Output of a DFT surrogate for real and hypothetical materials (not first-principles results):

When Zr4Cu3Se in Imm2, No. 44 is calculated with ML-r²SCAN, the unscreened plasma frequency is 2.68 eV.